Machine-learning estimates, not calculations

| Crystal | Space group | Case | Theory | Result |
|---|---|---|---|---|
| 4H-SiC | P63mc | Co_C-F_C pair | ML-predicted HSE06 | binding energy (positive if they attract) (Co_C(+1) + F_C(+3) → Co_C–F_C(+4)) -0.42 eV |
| alpha-Al2O3 | R-3c | Re occupying one Al site directly beside the Sn-on-Al substitution | estimated HSE06 | binding energy (positive if they attract) (Fermi level at the conduction band's bottom) 0.24 eV |